Estimates, from a fitted model

# ML-estimated volume modulus [GPa]; ML-estimated Debye θ [K]; ML-estimated highest Γ-point phonon frequency [cm⁻¹]; ML-estimated heat of formation [eV/atom]
NaMgO2 = 91 650 640 -2.21
Sr2MgSi2Se7 = 40.7 230 490 -1.36
Ti6AlSiN4 = 207 720 610 -1.49
Nb12Se = 175 280 260 -0.13
Mg1.41Ho3.59Rh = 58 200 240 -0.43
TiInSnI = 45.0 170 230 -0.43
PdTeS = 60 220 320 -0.29
LiReS4 = 26.6 230 500 -0.63
Mn3CoAs3Ru3 = 151 330 300 -0.31
B0.63C0.37N0.67 = 342 1700 1300 -0.90
Al3Mo5 = 210 490 420 -0.24
MoB12 = 236 1100 1100 -0.12
Co4Sb9.69Sn2.31 = 90 280 250 -0.16
LuCuSb2 = 77 200 180 -0.62
Au0.64Pd0.36Te2 = 49.7 180 170 -0.14
Zn2Ga6Bi3Sb4 = 54 220 240 -0.14
Ca3O4 = 108 550 620 -2.89
Ba1.764H2.529Br0.96F0.04 = 28.9 230 910 -1.24
DyNiO3 = 185 450 590 -2.53
KHo2Ni2Sn = 48.0 210 240 -0.48
YClF6 = 15.5 220 770 -2.33
CeAl2Pt2 = 122 210 310 -1.09
Zn2GeK2O5 = 70 360 780 -1.96
HfTe = 107 280 180 -0.80